# ML estimates for real and hypothetical materials (not calculations)

ML-r2SCAN+U run on NaZr₂GeF₁₁ (space group Cm) finished: mh* = 7.5 m_0